Machine-learning estimates, not calculations

Formula & System & Functional & Result \\
\hline
β-Si3N4 & complex of an Al_Si substitution and Zr in place of one Si atom & estimated HSE06 & equilibrium binding energy at mid-gap -0.03 eV \\
zinc-blende ZnTe & 1NN complex of one Si atom in place of a host Te atom with the Mo_Zn substitutional defect & ML-predicted HSE06 & binding energy of the pair in charge state +1 0.42 eV \\